Estimated by a model fitted to DFT

At the ML-predicted r²SCAN+rVV10 level, a film of hexagonal LaGa₂(101̄1) on hexagonal BaAgP(101̄2) (remark: this method failed a lab check: work of separation) shows a work of separation of 1.77 J/m².
According to ML-predicted r²SCAN+rVV10, a film of cubic KMgF₃(110) on cubic Rb₂S(110) has a work of separation of 0.58 J/m².
According to ML-predicted r²SCAN+rVV10, F-43m ZnTe(110) on P4/nmm PrOI(001) has a work of separation of 0.19 J/m².
According to ML-predicted r²SCAN+rVV10, Pm-3n V3Sb(110) on P63/mmc NiSb(0001) has a work of separation of 4.73 J/m².
According to ML-predicted r²SCAN+rVV10, Al3Sc(111) on SiO2(0001) (quartz structure) (remark: this method failed a lab check: a work of adhesion's change between two substrates) has a work of separation of 0.3 J/m².
According to ML-predicted r²SCAN+rVV10, a film of tetragonal Ta₂B(001) on bcc V(100) has a work of separation of 5.18 J/m².
At the ML-predicted r²SCAN+rVV10 level, a film of orthorhombic ZrSi(001) on rhombohedral PdCoO₂(0001) shows a work of separation of 4.89 J/m².
At the ML-predicted r²SCAN+rVV10 level, a film of C15 LuIr₂(100) on tetragonal AlInAs₂(001) [zincblende (100)] (remark: this method failed a lab check: work of separation) shows a work of separation of 2.31 J/m².
According to ML-predicted r²SCAN+rVV10, a film of cubic HfW₂(110) on fcc Ni(100) has a work of separation of 4.98 J/m².
According to ML-predicted r²SCAN+rVV10, a film of tetragonal Hf₃Si₂(100) on β-Ta₂N(112̄1̄) has a work of separation of 3.8 J/m².
At the ML-predicted r²SCAN+rVV10 level, a film of hexagonal HfB₂(101̄1) on fluorite-type PrH₂(110) shows a work of separation of 1.7 J/m².
According to ML-predicted r²SCAN+rVV10, a film of hexagonal Mn₅Ge₃(101̄0) on cubic PbSe(110) (remark: this method failed a lab check: work of separation) has a work of separation of 1.03 J/m².
At the ML-predicted r²SCAN+rVV10 level, the ScB₂(101̄1)–Y(0001) interface (remark: this method has passed no lab check, and failed one on pairs that react) shows a work of separation of 2.68 J/m².
At the ML-predicted r²SCAN+rVV10 level, a film of fcc Pb(100) on InSe(0001) (P6₃/mmc) (remark: this method failed a lab check: work of separation) shows a work of separation of 0.36 J/m².
According to ML-predicted r²SCAN+rVV10, a film of cubic YPt₃(111) on cubic FeNi₃(111) has a work of separation of 3.58 J/m².
According to ML-predicted r²SCAN+rVV10, a film of hexagonal Ti(0001) on cubic La(100) has a work of separation of 2.68 J/m².
According to ML-predicted r²SCAN+rVV10, a film of hexagonal Ru(101̄0) on cubic FeS₂(100) (remark: this method failed a lab check: work of separation) has a work of separation of 2.7 J/m².
According to ML-predicted r²SCAN+rVV10, a film of cubic Fe(111) on monoclinic TaSe₃(001) has a work of separation of 2.19 J/m².
According to ML-predicted r²SCAN+rVV10, a film of monoclinic Te₂O₅(100) on InSe(0001) (P6̄m2) has a work of separation of 0.31 J/m².
At the ML-predicted r²SCAN+rVV10 level, a film of CsCl-type LiTl(110) on hexagonal Nb₃S₄(101̄0) shows a work of separation of 1.39 J/m².
According to ML-predicted r²SCAN+rVV10, a film of L21 Co₂FeAl(110) on cubic ScAl₃(111) has a work of separation of 3.47 J/m².
At the ML-predicted r²SCAN+rVV10 level, P4/nmm ThOS(001) on Fd-3m CoAl2O4(100) shows a work of separation of 2.24 J/m².
According to ML-predicted r²SCAN+rVV10, a film of hexagonal WN(101̄0) on cubic Co₂MnGa(100) has a work of separation of 3.83 J/m².
At the ML-predicted r²SCAN+rVV10 level, a film of cubic SrF₂(110) on tetragonal Ga₂AsP(112) [zincblende (110)] shows a work of separation of 0.74 J/m².
According to ML-predicted r²SCAN+rVV10, a film of orthorhombic Ru₅Si₃(100) on rhombohedral HgIn(101̄4) has a work of separation of 2.59 J/m².
According to ML-predicted r²SCAN+rVV10, a film of cubic CoGa(110) on hexagonal Nb₃Se₄(101̄0) has a work of separation of 1.54 J/m².
According to ML-predicted r²SCAN+rVV10, I-4 Ni3P(110) on R-3m Bi(01-12) has a work of separation of 1.46 J/m².
According to ML-predicted r²SCAN+rVV10, a film of hexagonal BaAg₅(101̄0) on trigonal Ag₂BaS₂(0001) (remark: this method failed a lab check: work of separation) has a work of separation of 1.42 J/m².
According to ML-predicted r²SCAN+rVV10, I4/mmm Pt2Si(112) on I4/mmm Bi2O2Se(112) (remark: this method failed a lab check: work of separation) has a work of separation of 1.09 J/m².
At the ML-predicted r²SCAN+rVV10 level, the quartz-type GeO₂(0001)–Cu₃Au(111) interface (remark: this method failed a lab check: a work of adhesion's change between two substrates) shows a work of separation of 0.64 J/m².
At the ML-predicted r²SCAN+rVV10 level, Pm-3m CoGa(110) on F-43m ZnS(110) (remark: this method failed a lab check: work of separation) shows a work of separation of 0.84 J/m².
According to ML-predicted r²SCAN+rVV10, a film of hexagonal PtSn(101̄1) on fluorite ThO₂(110) (remark: this method failed a lab check: work of separation) has a work of separation of 1.14 J/m².